A fitted model's guesses for possibly hypothetical materials (not first-principles results).

Calculations on cubic Co4Pt (space group Pm-3m, #221) with ML-r2SCAN meta-GGA yield a mean linear thermal expansion at 300 K of 11.2 ppm/K.
With ML-HSE06 hybrid DFT, we obtain for C15H13CuNO5 (space group P-1) an estimated band gap of 3.57 eV.
With ML-r2SCAN meta-GGA, we obtain for Sr3Mg7Ge6 (space group P312) a shear modulus of 37.2 GPa.
With ML-r²SCAN with HSE06's shift, we obtain for amorphous Hf58Zr21Al10Si11 oxide (remark: a learned potential made the glass; this method failed a lab check) an estimated Tauc gap of 5.43 eV.
Calculations on Zn dissolved in W at 600 K with ML-r2SCAN meta-GGA yield a free energy of segregation to grain boundaries of -0.91 eV.
With ML-r2SCAN meta-GGA, we obtain for Co2TiS4 (space group P-6) a formation energy of -0.84 eV per atom.
Calculations on the CuZn/InP(001) interface with ML-r2SCAN meta-GGA yield an interface energy of 0.82 J/m².
Calculations on LaCu3Se3 (space group P-31m) with ML-HSE06 hybrid DFT yield an estimated band gap of 1.83 eV.
Calculations on rhombohedral Cr3Li2NbS8 (space group R3, #146) with ML-HSE06 hybrid DFT yield an estimated band gap of 1.24 eV.
With ML-r2SCAN meta-GGA, we obtain for a neutral La vacancy in LaCo2Ge2 (space group P4/nmm) (La-rich) a formation energy of 4.33 eV.
With ML-r2SCAN meta-GGA, we obtain for tetragonal Al4PdPt6Y (space group I-4m2, #119) a shear modulus of 66 GPa.
Calculations on a neutral oxygen monovacancy in orthorhombic O4WY (space group Cmmm, #65) (O-rich) with ML-r2SCAN meta-GGA yield a formation energy of 5.80 eV.
With ML-r²SCAN+rVV10, we obtain for AgTe2 in bilayer form (remark: this method failed a lab check) a work of separation of 0.474 J/m².
Calculations on cubic Ni7Pd (111) (space group Fm-3m, #225) with ML-r2SCAN meta-GGA yield an adsorption energy of Cl by r2SCAN of -1.41 eV.
With ML-r2SCAN meta-GGA, we obtain for monoclinic FO2TeTl (10-1) (space group P2_1/m, #11) (from the bulk band edges) an ionization potential of 5.75 eV.
Calculations on Si0.51La0.35Ti0.14O1.82 glass with an ML model of a learned potential yield a density of 4.04 g/cm³.
With ML-r2SCAN meta-GGA, we obtain for orthorhombic Al2Te5Zr (space group Pnma, #62) a shear modulus of 13.4 GPa.
Calculations on orthorhombic HfN9NbSc7 (space group Cmcm, #63) with ML-r2SCAN meta-GGA yield a formation energy of -2.10 eV per atom.
With ML-r2SCAN meta-GGA, we obtain for Ba2Ir3Pd (space group Imm2) a bulk modulus of 107 GPa.
Calculations on C20H14F2 (space group P21/c) with ML-r²SCAN+rVV10 yield a hole mass of 5.8 m_e.
With ML-r²SCAN+rVV10, we obtain for rhombohedral CdFe2 (space group R-3m, #166) a formation energy of 0.22 eV per atom.
With ML-r²SCAN with hybrid band edges, after melting in r²SCAN, we obtain for a film of a-Zr0.9Hf0.1O1.71N0.19 on GaAs (remark: this method failed a lab check) an electron barrier of 1.30 eV.
Calculations on MgAg(110) grown on monoclinic BiVO4(11-1), lattice match 2 with ML-r²SCAN+rVV10 (remark: this method failed a lab check) yield a work of separation of 1.23 J/m².
Calculations on tetragonal AlGeZr (space group I4/mmm, #139) with ML-r2SCAN meta-GGA (remark: without LO-TO splitting) yield a highest zone-center phonon frequency of 319 cm⁻¹.
With ML-r2SCAN meta-GGA, we obtain for hexagonal FLaTe (space group P6_3/mmc, #194) a shear modulus of 39.1 GPa.
With ML-r²SCAN+rVV10 with HSE06 band edges, we obtain for ML HfSe2 contacted by ZrN(100) (remark: this method failed a lab check) an electron barrier of 0.13 eV.
Calculations on monoclinic ordered Sr0.5Ca0.5O2 (space group C2/m, #12) with ML-r²SCANh (remark: without LO-TO splitting) yield a highest zone-center phonon frequency of 947 cm⁻¹.
Calculations on the SiO2(100) (rutile structure)/Cu(001) interface with ML-r²SCAN+rVV10 with HSE06 band edges yield an electron barrier of 2.26 eV.
With ML-r²SCAN with hybrid band edges, we obtain for a film of a-Mg0.9La0.1O0.64N0.27 on Si3Ge (remark: a learned potential made the glass; this method failed a lab check) an electron barrier of 0.77 eV.
With ML-r2SCAN meta-GGA, we obtain for cubic GaHfO6Sr2 (space group Fm-3m, #225) a formation energy of -2.92 eV per atom.
Calculations on hexagonal LaN4PaSr2 (space group P6/mmm, #191) with ML-r2SCAN meta-GGA yield a mean lattice thermal conductivity with one isotope of each element at 300 K by the Boltzmann equation in r2SCAN of 5.4 W/(m K).
Calculations on MgIr (space group R-3m) with ML-r²SCAN+rVV10 yield an estimated band gap of 0.00 eV.